Surrogate-model predictions

crystal & theory & remark & result \\
\hline
ZnO(10$\bar{1}$0) [P6$_3$mc]/ScN(100) [Fm$\bar{3}$m] interface & surrogate r2SCAN+rVV10 & - & separation work 1.4 J/m2 \\
MoC(10$\bar{1}$0) (tungsten carbide type)/Fe(110) interface & surrogate r2SCAN+rVV10 & this method has passed no lab check, and failed one on pairs that react & ideal work of separation (W$_{sep}$) 5.6 J/m2 \\
Fd-3m LaPt2(110) on Pnma LaAsTe(001) & surrogate r2SCAN+rVV10 & this method failed a lab check: work of separation & separation work 2 J/m2 \\
TaN(10$\bar{1}$0) [P$\bar{6}$2m]/MoB$_2$(10$\bar{1}$4) [R$\bar{3}$m] interface & surrogate r2SCAN+rVV10 & - & separation work 3.8 J/m2 \\
Hf$_3$AlN(001) [Cmcm]/ErSb(100) [Fm$\bar{3}$m] interface & surrogate r2SCAN+rVV10 & - & separation work 2 J/m2 \\
TaN(11$\bar{2}$0) [P$\bar{6}$2m]/CoPt(001) [P4/mmm] interface & surrogate r2SCAN+rVV10 & - & separation work 3.5 J/m2 \\
SrY$_2$O$_4$(100) [Pnma]/BiPO$_4$(0001) [P3$_1$21] interface & surrogate r2SCAN+rVV10 & - & separation work 1.1 J/m2 \\
NaBr(100) [Fm$\bar{3}$m]/Ba$_5$Sb$_4$(100) [Cmce] interface & surrogate r2SCAN+rVV10 & - & separation work 0.3 J/m2 \\
WC(10$\bar{1}$0) [P$\bar{6}$m2]/CdS(110) [F$\bar{4}$3m] interface & surrogate r2SCAN+rVV10 & this method failed a lab check: work of separation & separation work 1.1 J/m2 \\
TaN(10$\bar{1}$0) [P$\bar{6}$2m]/CoPt(100) [P4/mmm] interface & surrogate r2SCAN+rVV10 & - & separation work 4.3 J/m2 \\
CuSe$_2$(101) [Pnnm]/BiOCl(001) [P4/nmm] interface & surrogate r2SCAN+rVV10 & this method failed a lab check: work of separation & separation work 0.2 J/m2 \\
Mo(100) [Im$\bar{3}$m]/IrO$_2$(101) [P4$_2$/mnm] interface & surrogate r2SCAN+rVV10 & - & separation work 4.6 J/m2 \\
ScAl$_3$(111) [Pm$\bar{3}$m]/AgScO$_2$(0001) [R$\bar{3}$m] interface & surrogate r2SCAN+rVV10 & this method failed a lab check: work of separation & separation work 2 J/m2 \\
Ga(111) [Cmce]/KI(110) [Fm$\bar{3}$m] interface & surrogate r2SCAN+rVV10 & this method failed a lab check: work of separation & separation work 0.4 J/m2 \\
Bi$_2$SiO$_5$(100) [Cmc2$_1$]/Cu$_3$TaS$_4$(110) [P$\bar{4}$3m] interface & surrogate r2SCAN+rVV10 & - & separation work 0.9 J/m2 \\
Al(111) [Fm$\bar{3}$m]/Sb$_2$TeSe$_2$(0001) [R3m] interface & surrogate r2SCAN+rVV10 & this method failed a lab check: work of separation & separation work 0.4 J/m2 \\
BaSnO$_3$(100) [Pm$\bar{3}$m]/BiOBr(001) [P4/nmm] interface & surrogate r2SCAN+rVV10 & - & separation work 0.4 J/m2 \\
Fm-3m ThSe(100) on F-43m AlSb(100) & surrogate r2SCAN+rVV10 & this method failed a lab check: work of separation & separation work 1.3 J/m2 \\
Nb$_4$N$_5$(100) [I4/m]/InP(111)B [F$\bar{4}$3m] interface & surrogate r2SCAN+rVV10 & this method failed a lab check: work of separation & separation work 1.9 J/m2 \\
Pd$_7$Se$_2$(001) [P2$_1$/c]/ZrSe$_3$(101) [P2$_1$/m] interface & surrogate r2SCAN+rVV10 & this method failed a lab check: work of separation & separation work 1.1 J/m2 \\
I4/mcm Pt3Ge(112) on Pm-3m VIr3(110) & surrogate r2SCAN+rVV10 & - & separation work 4.4 J/m2 \\
Sr$_2$Nb$_5$O$_9$(001) [P4/mmm]/SrS(100) [Fm$\bar{3}$m] interface & surrogate r2SCAN+rVV10 & this method failed a lab check: work of separation & separation work 1.8 J/m2 \\
ScN(100) [Fm$\bar{3}$m]/MgTa$_2$O$_6$(100) [P4$_2$/mnm] interface & surrogate r2SCAN+rVV10 & - & separation work 0.8 J/m2 \\
Fm-3m TaN(100) on Fd-3m MgCu2(100) & surrogate r2SCAN+rVV10 & - & separation work 1.8 J/m2 \\